Cu2HgCS4 (Pc, no. 7), (010) slab by ML-r2SCAN => E_vac − E_VBM 5.21 eV
Cd2SnP2Se (I-4m2), (114) surface, from the bulk band edges by ML-r2SCAN => E_vac − E_VBM 5.42 eV
Dy4Bi2S9 (Pnma) by ML-r²SCAN+rVV10 => formation energy -1.76 eV atom⁻¹
β-AlGaO3/β-AlInxGa1−xO3 (x = 0.25) on a (001) β-Al0.25In0.25Ga1.5O3 substrate by an ML model of a dielectric-dependent hybrid + SOC (remark: this method failed a lab check) => Ec(second layer) - Ec(first layer) -0.32 eV
melt-quenched amorphous gallium zinc indium zirconium oxide (Ga0.6Zn0.24In0.11Zr0.05O1.405) by ML-r²SCAN+rVV10 (remark: a learned potential made the glass) => Young modulus 108 GPa
Cu(001)/TiN(001) (rock salt type) interface by ML-r²SCAN+rVV10 (remark: this method failed a lab check) => ideal work of separation 1.93 J/m²
β-Al1.5In0.25Ga0.25O3/β-Al1.25Ga0.75O3 on β-Al0.5In0.5GaO3(001) by an ML model of a dielectric-dependent hybrid + SOC (remark: this method failed a lab check) => Ec(second layer) - Ec(first layer) 0.15 eV
Cs2ScNb2Se6 (P-62m, no. 189) by ML-r²SCAN+rVV10 => B0 43.2 GPa